These notes report only estimates from a machine-learned model of what the named methods would give, not calculations or measurements. Some random noise has been added.

The estimated r²SCAN value of the dopant segregation energy (positive if the dopant prefers the semiconductor interior to every interface site) for NiSi2 (fluorite type) on Ge (111) with a single chromium interstitial at the interface (remark: an idealized interface) is -3.57 eV.
In the estimated r²SCAN description of an interstitial palladium atom at an interface site in the Zn/Si (110) stack (remark: an idealized interface), the segregation energy (energy change on moving the dopant from inside the semiconductor to its most stable interface site) is -2.1 eV.
Applied to CrGe (FeSi type) on Si (111) with a single iron interstitial at the interface (remark: an idealized interface), estimated r²SCAN gives the segregation energy (negative when the best interface site is more stable than a site inside the semiconductor) as -2.10 eV.
As for the complex formed when interstitial iron joins the SbV complex in α-Ge, the incremental binding energy (separate cluster and interstitial minus the combined complex, all neutral) with estimated HSE06 comes out at 3.49 eV.
We consider the P_{Si}–Ti_{Si} center in Si, for which the estimated HSE06 E_b (> 0 is attractive) for neutral pair from neutral constituents is 1.38 eV.
Applied to nickel at an interstitial site attached to a vacant site bordered by one Sb in substitutional positions in Si, estimated HSE06 gives the trap binding energy (last interstitial only, all species neutral, positive if trapped) as 3.49 eV.
We consider the W (110)/IrO2 (100) (rutile structure) interface with 7.1 atoms of chromium per square nanometre (remark: not checked against measurements), for which the estimated r²SCAN relaxed separation work is 3.3 J/m2.
The estimated r²SCAN data give the segregation energy for the gold interstitial at the Er5Si3/Ge (001) interface (remark: an idealized interface) as about -3.6 eV.
With estimated r2SCAN+rVV10, the relaxed interfacial work of separation for Pb (111) on NaCl (001) (rock salt structure) with 5.6e14 atoms/cm² of oxygen where the two meet (remark: this method failed a lab check: a work of adhesion's change between two substrates) is about 0.32 J/m2.
The short answer is that the estimated r²SCAN interface segregation energy for a single tellurium atom replacing Si at the plane of contact between Mo3Si and Si (111) (remark: an idealized interface) is about -1.32 eV.
Note on Cu on Ge's site next to Li on Ge's site in rutile GeO2 (P42/mnm): binding energy Eb (positive means attraction) for neutral defects with estimated HSE06 is 0.3 eV.
[estimated HSE06] The association energy (> 0 is attractive) for neutral pair from neutral constituents for interstitial sulfur complexed with substitutional carbon on the nitrogen site in wurtzite AlN is about 1.9 eV.
The relaxed work of adhesion that estimated r2SCAN+rVV10 assigns to the interface between Ag (111) and MoB (112) (α-MoB structure) containing fluorine at 5.2 atoms per nm² (remark: this method has passed no lab check, and failed one on pairs that react) is about 1.29 J/m2.
In the case of a cluster of two Sn and one In substituted next to a vacancy in Ge (germanium) (remark: all defects neutral), the total vacancy-dopant binding energy from estimated HSE06 is 2.35 eV.
For reference, the estimated HSE06 binding energy of the complex (neutral pair from neutral constituents, positive means attraction) for interstitial H next to interstitial Nb in wurtzite GaN (P63mc) is about 1.8 eV.
